Estimates for ideal, clean interfaces

crystal	method	remark	work of separation W_sep [J/m²]
Fe (100) (Im-3m)/Rh (100) (Fm-3m)	surrogate r2SCAN+rVV10	-	4.82
NiS (11-20) (R3m)/YSi (001) (Cmcm)	surrogate r2SCAN+rVV10	-	2.44
Ce (001)–V-ended SrVO3 (001) (cubic perovskite structure) interface	surrogate r2SCAN+rVV10	this method has passed no lab check, and failed one on pairs that react	3.12
LaCu2 (0001) (P6/mmm)/Ag5SbS4 (010) (Cmc21)	surrogate r2SCAN+rVV10	this method failed a lab check: work of separation	2.13